Estimated by a model fitted to DFT

| Compound | Symmetry | Case | Theory | Migration barrier [eV] |
|---|---|---|---|---|
| Au | - | vacancy-mediated Zn diffusion on the Au sublattice | ML-DFT-r2SCAN | 0.59 |
| C | Fd-3m | Ga migration by the vacancy mechanism, diamond-cubic, on C's site, paired with a vacancy of C, charge +1 | surrogate DFT-r2SCAN | 9.26 |
| WSe2 | P63/mmc | Si migration by the interstitial mechanism, bulk 2H, charge 0 | ML-estimated DFT-r2SCAN | 1.03 |
| SnO | P4/nmm | Mo migration by the interstitial mechanism, tetragonal, charge +1 | ML-DFT-HSE06 | 1.19 |
| wurtzite BeO | P63mc, hexagonal | interstitial In (In_{i}) diffusion, triply positive | ML-estimated DFT-r2SCAN | 1.97 |
| CdTe | F-43m | Sb migration by the interstitial mechanism, zinc-blende, charge -1 | estimated DFT-HSE06 | 0.66 |
| θ-Al2O3 | C2/m, monoclinic | interstitial Co (Co_{i}) diffusion, doubly positive | ML-DFT-r2SCAN | 0.47 |
| LiTaO3 | R3c | Ag migration by the interstitial mechanism, rhombohedral, charge 0 | ML-DFT-HSE06 | 1.26 |
| AlN | P63mc | O migration by the vacancy mechanism, wurtzite, on N's site, paired with a vacancy of N, charge +4 | surrogate DFT-r2SCAN | 2.46 |
| bixbyite Y2O3 | Ia-3, cubic | interstitial Pd (Pd_{i}) diffusion, singly positive | ML-predicted DFT-r2SCAN | 0.84 |
| GaN | P63mc | Zr migration by the interstitial mechanism, wurtzite, charge +2 | ML-predicted DFT-r2SCAN | 1.8 |
| ZnTe | - | interstitial As (As_{i}) diffusion, singly positive | ML-estimated DFT-r2SCAN | 0.46 |